* monoclinic barium palladium oxide Ba3PdO (C2/c, No. 15): ML-r2SCAN+rVV10 Young's modulus 20.7 GPa
* monoclinic NaYMgWN4 (Pc, No. 7): ML-PBEsol Young's modulus 103 GPa
* tetragonal magnesium beryllium oxide MgBe7O8 (P-42m, No. 111): ML-r2SCAN Young's modulus 330 GPa
* hexagonal intermetallic LaCo2Ga3 (P6/mmm, No. 191): ML-r2SCAN Young's modulus 142 GPa
* hexagonal iridium boride Ir5B4 (P63/mmc, No. 194): ML-r2SCAN Young's modulus 273 GPa
* monoclinic titanium platinum antimonide TiPt3Sb5 (C2/m, No. 12): ML-r2SCAN+rVV10 Young's modulus 136 GPa
* cubic lithium aluminum selenide LiAl5Se8 (F-43m, No. 216): ML-r2SCAN+rVV10 Young's modulus 82 GPa
* orthorhombic chromium iron arsenide Cr2FeAs (Immm, No. 71): ML-r2SCAN Young's modulus 149 GPa
* orthorhombic Sc3GaCu2As9W6 (Cmm2, No. 35): ML-r2SCAN Young's modulus 197 GPa
* monoclinic mercury zinc selenide Hg2ZnSe3 (Cc, No. 9): ML-r2SCAN+rVV10 Young's modulus 45.8 GPa
* hexagonal intermetallic WFeHg (P63/mmc, No. 194): ML-r2SCAN Young's modulus 139 GPa
* tetragonal intermetallic Li4Al4Sn (I4/mmm, No. 139): ML-r2SCAN+rVV10 Young's modulus 81 GPa